Approximate values from a learned model for known or invented materials.

ML-HSE06 run on tetragonal Ca₄SnTe₆Pb (P4/nmm) finished: ion-clamped dielectric constant = 12.5
ML-r²SCAN0 run on orthorhombic Cu₂AuF₅ (Cmcm) finished: ion-clamped dielectric constant = 3.20
ML-HSE06 run on orthorhombic TlMnThF₇ (Cmcm) finished: ion-clamped dielectric constant = 2.59
ML-HSE06 run on WMoSeO3 (P-6m2) finished: ion-clamped dielectric constant = 9.0